Estimated by a model fitted to DFT

estimated r2SCAN+rVV10 gives Fm-3m Ag(100) on Pm-3m NiAl(110) an ideal work of separation (W<sub>sep</sub>) of 2.39 J/m². estimated r2SCAN+rVV10 predicts that cubic PtSn<sub>2</sub>(111) on cubic SrTl(110) has an ideal work of separation (W<sub>sep</sub>) of 1.47 J/m². estimated r2SCAN+rVV10 gives β′-TaRu(110) on tetragonal Bi<sub>2</sub>O<sub>2</sub>Se(112) (remark: this method failed a lab check: work of separation) an ideal work of separation (W<sub>sep</sub>) of 2.56 J/m². estimated r2SCAN+rVV10 gives CsCl-type ThTe(111) on ilmenite-type CaSnO<sub>3</sub>(0001) (remark: this method failed a lab check: work of separation) an ideal work of separation (W<sub>sep</sub>) of 1.96 J/m². estimated r2SCAN+rVV10 predicts that hexagonal WC(11-20) on hexagonal MoN(11-20) has an ideal work of separation (W<sub>sep</sub>) of 5.91 J/m². estimated r2SCAN+rVV10 gives P6422 TaSi2(0001) on Pnma BaCu2Se2(001) (remark: this method failed a lab check: work of separation) an ideal work of separation (W<sub>sep</sub>) of 2.26 J/m². estimated r2SCAN+rVV10 predicts that P63/mmc Zr(10-11) on Fm-3m RbH(110) (remark: this method failed a lab check: work of separation) has an ideal work of separation (W<sub>sep</sub>) of 1.19 J/m². estimated r2SCAN+rVV10 predicts that cubic ScAs(100) on trigonal Ce<sub>2</sub>N<sub>2</sub>Se(01-11) (remark: this method failed a lab check: work of separation) has an ideal work of separation (W<sub>sep</sub>) of 1.55 J/m². estimated r2SCAN+rVV10 predicts that Fm-3m HoTe(100) on P4/nmm TaMoN(001) has an ideal work of separation (W<sub>sep</sub>) of 1.36 J/m². estimated r2SCAN+rVV10 gives cubic LaPb<sub>3</sub>(110) on cubic NbRuSb(110) (remark: this method failed a lab check: work of separation) an ideal work of separation (W<sub>sep</sub>) of 1.87 J/m². estimated r2SCAN+rVV10 predicts that orthorhombic Cu<sub>2</sub>GeTe<sub>3</sub>(010) on monoclinic Nb<sub>6</sub>C<sub>5</sub>(110) has an ideal work of separation (W<sub>sep</sub>) of 2.01 J/m². estimated r2SCAN+rVV10 gives cubic CaSe(100) on defect chalcopyrite ZnAl<sub>2</sub>Te<sub>4</sub>(100) an ideal work of separation (W<sub>sep</sub>) of 0.24 J/m². estimated r2SCAN+rVV10 predicts that Pm-3m HoRh(110) on Fd-3m YPt2(111) has an ideal work of separation (W<sub>sep</sub>) of 3.23 J/m². estimated r2SCAN+rVV10 gives Al<sub>3</sub>Sc(111) deposited on TiAl-terminated Ti<sub>3</sub>AlC(001) (remark: this method has passed no lab check, and failed one on pairs that react) a separation work of 2.53 J/m². estimated r2SCAN+rVV10 gives Im-3m K(100) on I-42m Ag2ZnSnS4(001) (remark: this method failed a lab check: work of separation) an ideal work of separation (W<sub>sep</sub>) of 0.81 J/m². estimated r2SCAN+rVV10 predicts that I4/mmm Y2BiO2(001) on Fm-3m NaBr(110) (remark: this method failed a lab check: work of separation) has an ideal work of separation (W<sub>sep</sub>) of 0.67 J/m². estimated r2SCAN+rVV10 gives Co(0001) deposited on Al<sub>2</sub>SiO<sub>5</sub>(101) (remark: this method failed a lab check: a work of adhesion's change between two substrates) a separation work of 0.98 J/m². estimated r2SCAN+rVV10 predicts that β′-NbRu(110) on hexagonal MoS<sub>2</sub>(0001) (remark: this method failed a lab check: work of separation) has an ideal work of separation (W<sub>sep</sub>) of 1.77 J/m². estimated r2SCAN+rVV10 predicts that tetragonal Cu<sub>2</sub>CdGeSe<sub>4</sub>(001) on cubic GaAs(100) has an ideal work of separation (W<sub>sep</sub>) of 1.22 J/m². estimated r2SCAN+rVV10 predicts that Pm-3n W(111) on Pm-3m VTc(111) has an ideal work of separation (W<sub>sep</sub>) of 6.93 J/m². estimated r2SCAN+rVV10 predicts that pyrochlore Bi<sub>2</sub>Ir<sub>2</sub>O<sub>7</sub>(100) on sillenite Bi<sub>12</sub>GeO<sub>20</sub>(100) (remark: this method failed a lab check: work of separation) has an ideal work of separation (W<sub>sep</sub>) of 1.2 J/m². estimated r2SCAN+rVV10 gives C15 PrMg<sub>2</sub>(100) on orthorhombic BaTiO<sub>3</sub>(100) (remark: this method failed a lab check: work of separation) an ideal work of separation (W<sub>sep</sub>) of 2.36 J/m². estimated r2SCAN+rVV10 predicts that P63/mmc Mg(10-11) on Pnma Sr2Ge(001) (remark: this method failed a lab check: work of separation) has an ideal work of separation (W<sub>sep</sub>) of 0.93 J/m². estimated r2SCAN+rVV10 predicts that cubic HfW<sub>2</sub>(100) on trigonal Ta<sub>2</sub>C(0001) has an ideal work of separation (W<sub>sep</sub>) of 5.14 J/m². estimated r2SCAN+rVV10 gives Pnma Co2Si(001) on P42/mnm Ti2N(111) an ideal work of separation (W<sub>sep</sub>) of 4.16 J/m². estimated r2SCAN+rVV10 gives tetragonal Mo<sub>2</sub>B(211) on D03 Fe<sub>3</sub>Al(100) an ideal work of separation (W<sub>sep</sub>) of 4.71 J/m². estimated r2SCAN+rVV10 gives cubic YIr<sub>2</sub>(110) on monoclinic CuAl(11-2) an ideal work of separation (W<sub>sep</sub>) of 4.06 J/m². estimated r2SCAN+rVV10 gives Sn(100) deposited on Nb<sub>2</sub>C(01−11) (remark: this method has passed no lab check, and failed one on pairs that react) a separation work of 2.27 J/m². estimated r2SCAN+rVV10 predicts that bcc Mo(110) on tetragonal NiF<sub>2</sub>(100) (remark: this method failed a lab check: work of separation) has an ideal work of separation (W<sub>sep</sub>) of 1.08 J/m². estimated r2SCAN+rVV10 gives rhombohedral RbLuSe<sub>2</sub>(10-14) on wurtzite-derived Zn<sub>2</sub>PN<sub>3</sub>(100) an ideal work of separation (W<sub>sep</sub>) of 0.78 J/m². estimated r2SCAN+rVV10 gives cubic HoTl(110) on cubic NiMnSb(111) an ideal work of separation (W<sub>sep</sub>) of 2.45 J/m². estimated r2SCAN+rVV10 predicts that monoclinic Ni<sub>3</sub>Sn<sub>4</sub>(001) on cubic AuZn(111) has an ideal work of separation (W<sub>sep</sub>) of 1.96 J/m².